Machine-learning estimates, not calculations

Pm-3m LaPd3(110) on P63/mmc WSe2(0001) by ML-predicted r2SCAN+rVV10 (remark: this method failed a lab check: work of separation) → interfacial work of separation 1.19 J m-2